Surrogate-model predictions

1. SiC (P63mc), Zr migration by the vacancy mechanism, 4H, on C's site, paired with a vacancy of C, charge -1: surrogate DFT (r2SCAN) migration barrier 4.55 eV